Surrogate-model predictions

According to estimated HSE06, a complex of one Al atom in place of a host Ga atom and substitutional La on the Ga site at nearest-neighbour separation in wurtzite GaN (remark: shallow levels aren't counted) has a +1/0 charge-state transition energy above the VBM of 0.22 eV. At the ML-estimated HSE06 level, one Ni atom in an interstitial position immediately neighbouring the B_Ga substitutional defect in β-Ga2O3 shows a binding energy of the neutral pair of 0.71 eV. At the ML-predicted HSE06 level, Cr migration by the interstitial mechanism in CdTe (space group F-43m) (zinc-blende, charge 0) shows a diffusion barrier of 0.6 eV. At the surrogate HSE06 level, the Ca_C-S_C complex in diamond (C) shows a binding energy evaluated at the valence band's top of 1.17 eV. According to estimated HSE06, interstitial Be next to interstitial H in corundum (Al2O3) has a complex binding energy for total charge +1 of 2.78 eV. According to ML-HSE06, S substituting for O next to an extra, interstitial Ni atom in monoclinic ZrO2 (space group P21/c) (remark: shallow levels aren't counted) has a ε(+8/+6) referenced to the valence band edge of 0.63 eV. According to ML-estimated r2SCAN, migration of interstitial Fe in Y3Al5O12 (space group Ia-3d) (garnet, charge +2) has a migration barrier of 0.76 eV. At the estimated HSE06 level, Mg on W's site next to interstitial K in bulk 2H-WSe2 (remark: shallow levels aren't counted) shows a CBM-referenced depth of ε(+1/0) of 1.31 eV. According to ML-predicted HSE06, a vacant Ge site and Zn on the Ge sublattice on neighbouring sites in rutile GeO2 has a binding energy associated with Zn_Ge(0) + v_Ge(0) → Zn_Ge–v_Ge(0) of 1.61 eV. According to ML-estimated HSE06, the Cu_Sn-Mg_Sn pair in rutile SnO2 (remark: shallow levels aren't counted) has a location of ε(-3/-4) above the valence band edge of 2.57 eV. According to ML-HSE06, Sn_int [0] in GaSb (space group F-43m) (zinc-blende) has a diffusion barrier of 0.84 eV. According to estimated HSE06, a complex of a Cd atom occupying a Si site and a S atom occupying an O site in sinoite (Si2N2O) (remark: shallow levels aren't counted) has an energy of the +2/+1 transition below the conduction band bottom of 5.54 eV. At the surrogate r2SCAN level, mobile interstitial Zr with charge +2 in bixbyite Sc2O3 shows a migration barrier of 2.2 eV. At the surrogate HSE06 level, a nearest-neighbor pair of a Be atom at an interstitial site and a Zn_B substitution in bulk hexagonal BN (remark: shallow levels aren't counted) shows a position of the +1/-1 level above the VBM of 4.57 eV. At the estimated r2SCAN level, F_int in the -1 charge state in TiO2 (space group P42/mnm) (rutile) shows a migration barrier of 0.5 eV. At the estimated HSE06 level, the nearest-neighbour pair of Sc substituting for Si and Au on the Si sublattice in 4H-SiC (space group P63mc) shows a binding energy for E_F pinned at the valence band's top of 0.39 eV. At the ML-HSE06 level, a chromium atom at an interstitial site next to interstitial iron in 2H-WS2 (remark: shallow levels aren't counted) shows a (+2/+1) level measured from the valence band maximum of 0.83 eV. According to ML-estimated HSE06, the 1NN complex of substitutional Ca on the Al site with substitutional Na on the Al site in rhombohedral LaAlO3 (remark: shallow levels aren't counted) has a +1/0 level, VBM-referenced of 0.67 eV. At the ML-estimated HSE06 level, interstitial Fe beside substitutional B on the Hf sublattice in Hf0.5Zr0.5O2 in hafnia's polar orthorhombic form, with Hf and Zr in alternate (001) planes (remark: shallow levels aren't counted) shows an energy of the +2/+1 transition below the conduction band bottom of 3.33 eV. At the estimated HSE06 level, the nearest-neighbour pair of a vacant N site and an empty Si lattice site in β-Si3N4 shows an energy lowering upon pairing, v_N(-1) + v_Si(-4) → v_N–v_Si(-5) of -0.39 eV. According to ML-estimated r2SCAN, interstitially diffusing P [+1] in monoclinic HfO2 has a diffusion barrier of 2.33 eV. At the ML-HSE06 level, a nearest-neighbor pair of substitutional W on the Ge sublattice and P replacing a Si atom in zinc-blende SiGe (space group F-43m) (an ordered alloy) shows a binding energy for P_Si(+1) + W_Ge(0) + e⁻ → P_Si–W_Ge(0) of 0.66 eV. According to surrogate HSE06, a Mn atom occupying an Al site next to an extra, interstitial H atom in wurtzite AlN (space group P63mc) has a complex binding energy for total charge +1 of 0.54 eV. At the ML-HSE06 level, a fluorine atom occupying an oxygen site next to titanium replacing a lanthanum atom in hexagonal La2O3 (remark: shallow levels aren't counted) shows a transition level above valence band (+2/+1) of 3.78 eV.